Estimated by a model fitted to DFT

* α-quartz SiO2 (space group P3221), complex of an extra Na atom between lattice sites and the Y-on-Si substitution at nearest-neighbour separation: estimated HSE06 binding energy of the pair in charge state -2 0.2 eV
* hexagonal La2O3 (space group P-3m1), Cl_O-N_O pair: estimated HSE06 energy released by the reaction Cl_O(+1) + N_O(+2) → Cl_O–N_O(+3) 0.17 eV
* Si2N2O (space group Cmc21), nearest-neighbor pair of a V_N vacancy and an As_Si substitution: ML-estimated HSE06 energy released by the reaction As_Si(+1) + v_N(0) → As_Si–v_N(+1) 1.78 eV
* cubic Y2O3, N interstitial beside a H atom at an interstitial site: ML-HSE06 binding energy with pair and constituents neutral 3.58 eV
* zinc-blende AlAs, F_As-Ti_Al complex: estimated HSE06 complex binding energy, F_As(0) + Ti_Al(0) → F_As–Ti_Al(0) 0.86 eV
* bulk 2H-WSe2, Ti replacing a W atom paired with Zr at a W site: ML-HSE06 reaction energy gain for Ti_W(-1) + Zr_W(-2) → Ti_W–Zr_W(-3) -0.81 eV
* bulk hexagonal BN, empty N lattice site as a nearest neighbour of Mn occupying one B site: ML-HSE06 binding energy (attraction positive) for Mn_B(-1) + v_N(0) → Mn_B–v_N(-1) 4.16 eV
* wurtzite AlN (space group P63mc), Hf_Al substitution next to Sn on the Al site: surrogate HSE06 binding energy evaluated at mid-gap -0.56 eV
* α-quartz germanium dioxide, defect pair of an interstitial vanadium atom and an interstitial H atom: estimated DFT-HSE06 binding energy ((H<sub>i</sub>-vanadium<sub>i</sub>)<sup>+</sup> from H<sub>i</sub><sup>+</sup> + vanadium<sub>i</sub><sup>0</sup>, isolated defects minus complex) 1.48 eV
* MgO (space group Fm-3m), Ca on Mg's site next to Zn on Mg's site: ML-predicted HSE06 pair binding energy (Ca_Mg(0) + Zn_Mg(0) → Ca_Mg–Zn_Mg(0)) 0.09 eV
* wurtzite GaN (space group P63mc), Cu interstitial paired with the C-on-N substitution at nearest-neighbour distance: surrogate HSE06 binding energy for all-neutral constituents 3.46 eV
* zircon-type ZrSiO4, 1NN complex of H at an interstitial site with Ag substituting for Si: ML-estimated HSE06 binding energy (attraction positive) for Ag_Si(-2) + H_i(+1) → Ag_Si–H_i(-1) 1.68 eV
* α-Al2O3, complex of Hf on the Al sublattice and the Be_i defect at nearest-neighbour separation: surrogate HSE06 defect-pair binding energy for Hf_Al(-1) + Be_i(0) → Hf_Al–Be_i(-1) 1.63 eV
* wurtzite ZnO, C replacing an O atom paired with Li substituting for Zn: ML-predicted HSE06 E_B (neutral) 1.58 eV
* o-HfO2 (space group Pca21), nearest-neighbor pair of Li on the Hf site and C replacing a Hf atom: surrogate HSE06 fixed-charge binding energy (q = -5) -0.16 eV
* zinc-blende GaAs (space group F-43m), Sc on Ga's site next to Te on As's site: ML-predicted HSE06 binding energy with the Fermi level at the conduction band's bottom 0.09 eV
* bulk 2H-WS2, As-on-S substitution paired with a single Cl atom replacing S at nearest-neighbour distance: surrogate HSE06 E_B (neutral) 1.41 eV
* diamond-cubic Ge (space group Fd-3m), pair made of the O interstitial and the vanadium interstitial: ML-predicted hybrid DFT (HSE06) pair binding energy (Oᵢ⁰ + vanadiumᵢ⁺¹ → (Oᵢ–vanadiumᵢ)⁺¹, energy released on pairing) 0.68 eV
* InGaZnO4 (space group P2/m), nearest-neighbour configuration of Y substituting for In and interstitial O, an ordered alloy: surrogate HSE06 reaction energy gain for Y_In(0) + O_i(-2) → Y_In–O_i(-2) 0.52 eV
* silicon, Nb at a Si site beside an Ag_Si substitution: ML-estimated HSE06 complex binding energy with E_F at the conduction band's bottom 1.52 eV
* beta-gallia, gallium-site hafnium adjacent to the vanadium interstitial: ML-predicted hybrid DFT (HSE06) binding energy for E$_{F}$ at the CBM (isolated defects minus complex) 0.13 eV
* β-Si3N4, Nb on the Si sublattice paired with the C_i defect at nearest-neighbour distance: ML-HSE06 complex binding energy for total charge +1 1.09 eV
* c-In2O3, single Zn atom replacing In in the first coordination shell of S on the O sublattice: ML-estimated HSE06 complex binding energy for total charge -1 0.66 eV
* bixbyite Sc2O3, C on Sc's site next to a vacancy of O: estimated HSE06 binding energy of the complex formed via C_Sc(-3) + v_O(-1) → C_Sc–v_O(-4) 2.24 eV